Provenance: each value below was estimated by a machine-learned model emulating the named method, and none was calculated or measured. Some random noise has been added.

Our ML-hybrid DFT (HSE06) estimate of the binding energy (positive if they attract) (between neutral defects) for the sodium-sodium pair (Naᵢ–Naᵢ) in AlAs is 0.68 eV.
At the ML-hybrid DFT (HSE06) level, the neutral complex binding energy for a single Sc atom replacing Mo next to a single P atom replacing Mo in 1L MoS$_{2}$ is about 1.2 eV.
The value we adopt for the ML-hybrid DFT (HSE06) binding energy (positive if they attract) (between neutral defects) of As on N's site next to interstitial Ni in h-BN (P63/mmc) is 1.1 eV.
This section concerns a Nb interstitial defect next to a substitutional Pt impurity at the Ca site (Nb_i–Pt_Ca) in cubic calcium fluoride, whose binding energy of the complex (energy released on pairing) for neutral defects in ML-hybrid DFT (HSE06) is 4.4 eV.
For the barium–fluorine complex (Ba_W–F_i) in tungstenite (tungsten(IV) sulfide) (P6_3/mmc), the binding energy (positive if they attract) (between neutral defects) expected from ML-hybrid DFT (HSE06) is 1.22 eV.
The value we adopt for the ML-hybrid DFT (HSE06) binding energy (positive if they attract) (between neutral defects) of a pair made of Ga-site Zn and Sb-site Si in GaSb is 0.3 eV.
In ML-hybrid DFT (HSE06), the binding energy (positive if they attract) (between neutral defects) associated with Pt in an interstitial position adjacent to Ag in an interstitial position in zinc-blende CdTe (F$\bar{4}$3m) is 0.63 eV.
Based on ML-hybrid DFT (HSE06), the binding energy (positive if they attract) (between neutral defects) for the carbon–manganese complex (C_O–Mn_Zn) in zinc monoxide (ZnO) is estimated at 3.40 eV.
